Estimates, from a fitted model

# ML-estimated longitudinal sound velocity [km/s]; ML-estimated thermal conductivity [W m⁻¹ K⁻¹]
LaBr2Cl5 2.6 0.75
Fe5B2 6.8 21
RbInAs2S7 3.1 0.9
Ba0.92Ni4Sb10.86Sn1.14 (Im-3) 4.2 10
Ti2AlC0.3N0.7 9 26
RbNaSe 3.2 1.3
YbSm3I3Br9 2.5 0.60
Br2GeSm2 3.0 2.6